Machine-learning estimates, not calculations

A pair made of hafnium-site lutetium and oxygen-site phosphorus in monoclinic HfO2 in P2_1/c, monoclinic was studied in ML-HSE06 hybrid DFT, where its association energy (Fermi level at the conduction band minimum, positive if bound) equals -0.26 eV.
K on Ce's site next to interstitial Cr in ceria (CeO2) in Fm-3m was studied in estimated HSE06 hybrid DFT, where its association energy (K_Ce^{3-} + Cr_i^{3+} -> (K_Ce-Cr_i)^{0}, positive if bound) equals 1.93 eV.